Rough figures, taken from calculations and perturbed at random

diamond-cubic elemental silicon (No. 227), Si-vacancy-assisted migration of Si-site S, singly positive, unpaired electrons: 1 | approximate HSE06 (remark: The lowest form's or the saddle's largest moves, in the smaller cell and then in HSE06, add up to over 0.8 Å, so HSE06's value is less sure) | migration barrier (in all three dimensions) 2.34 eV
wurtzite gallium mononitride (No. 186), Al hopping between interstitial positions, singly positive | approximate r2SCAN | migration barrier (within the (0 0 1) plane) 1.41 eV